Estimated by a model fitted to DFT

With estimated r2SCAN+rVV10, we obtain for a bcc W(100)/BaTe2(101) junction (remark: this method failed a lab check: work of separation) an ideal work of separation (W_sep) of 2.7 J/m².

Calculations on a HfSi2(001)/Nb3Te(110) junction with estimated r2SCAN+rVV10 yield an ideal work of separation (W_sep) of 4.4 J/m².

With estimated r2SCAN+rVV10, we obtain for a Fe2B(211)/Nb(110) junction an ideal work of separation (W_sep) of 5 J/m².

Calculations on a HoS(100)/TiC(100) junction with estimated r2SCAN+rVV10 yield an ideal work of separation (W_sep) of 1.4 J/m².

Calculations on Fm-3m Th(110) on P42/n Nb3Si(100) with estimated r2SCAN+rVV10 yield an ideal work of separation (W_sep) of 3.2 J/m².

With estimated r2SCAN+rVV10, we obtain for a HoAs(100)/rhombohedral MoS2(0001) junction (remark: this method failed a lab check: work of separation) an ideal work of separation (W_sep) of 0.6 J/m².

With estimated r2SCAN+rVV10, we obtain for a FeNi(101)/Bi2O2Se(101) junction (remark: this method failed a lab check: work of separation) an ideal work of separation (W_sep) of 1.5 J/m².

With estimated r2SCAN+rVV10, we obtain for an YB12(111)/LaCd(111) junction an ideal work of separation (W_sep) of 3.6 J/m².

With estimated r2SCAN+rVV10, we obtain for a Na(110)/Rh(111) junction an ideal work of separation (W_sep) of 1.6 J/m².

With estimated r2SCAN+rVV10, we obtain for a SrO(100)/Ba2SnO4(001) junction an ideal work of separation (W_sep) of 0.5 J/m².

Calculations on I4/mmm TiH2(112) on Fm-3m NaCl(110) with estimated r2SCAN+rVV10 (remark: this method failed a lab check: work of separation) yield an ideal work of separation (W_sep) of 0.7 J/m².

Calculations on Cu3Au(111) on MgB-ended MgB2(10−14) (aluminium diboride structure) with estimated r2SCAN+rVV10 (remark: this method has passed no lab check, and failed one on pairs that react) yield a separation work of 2.5 J/m².

With estimated r2SCAN+rVV10, we obtain for a Pt(110)/Sr2Sn(001) junction (remark: this method failed a lab check: work of separation) an ideal work of separation (W_sep) of 3 J/m².

Calculations on a LaPt2(111)/YMg(111) junction with estimated r2SCAN+rVV10 yield an ideal work of separation (W_sep) of 3.1 J/m².

Calculations on Ga(010) on PbF2(110) (fluorite structure) with estimated r2SCAN+rVV10 (remark: this method failed a lab check: a work of adhesion's change between two substrates) yield a separation work of 0.5 J/m².

With estimated r2SCAN+rVV10, we obtain for I-42d CuGaSe2(101) on R-3m Sr2NBr(0001) an ideal work of separation (W_sep) of 0.4 J/m².

Calculations on a CoB(001)/HgIn(10-14) junction with estimated r2SCAN+rVV10 yield an ideal work of separation (W_sep) of 2.3 J/m².

With estimated r2SCAN+rVV10, we obtain for a Bi2O3(010)/LuPO4(100) junction an ideal work of separation (W_sep) of 0.5 J/m².

With estimated r2SCAN+rVV10, we obtain for a Ca(111)/Rb2PtS2(011) junction (remark: this method failed a lab check: work of separation) an ideal work of separation (W_sep) of 0.6 J/m².

Calculations on an YRh2(100)/SrCN2(01-12) junction with estimated r2SCAN+rVV10 (remark: this method failed a lab check: work of separation) yield an ideal work of separation (W_sep) of 1.3 J/m².

Calculations on a MgAg(110)/ZrPtGe(100) junction with estimated r2SCAN+rVV10 yield an ideal work of separation (W_sep) of 2.4 J/m².

Calculations on a Nb3Si2(110)/NiSb(0001) junction with estimated r2SCAN+rVV10 yield an ideal work of separation (W_sep) of 4.2 J/m².

With estimated r2SCAN+rVV10, we obtain for an AcOBr(001)/tetragonal GeO2(100) junction an ideal work of separation (W_sep) of 0.6 J/m².

With estimated r2SCAN+rVV10, we obtain for a V(110)/YGe(001) junction an ideal work of separation (W_sep) of 2.8 J/m².